Estimated by a model fitted to DFT

{"compound": "BAs", "space_group": "F-43m", "system": "Ti migration by the interstitial mechanism, zinc-blende, charge +2", "method": "ML-DFT (r2SCAN)", "migration barrier [eV]": 2.65}